Estimated by a model fitted to DFT

Q: What does ML-predicted r²SCAN+rVV10 give for stannite-type Cu2CdSnTe4(103)/trigonal Te(10-10)?
A: The work of separation is 0.3 J/m².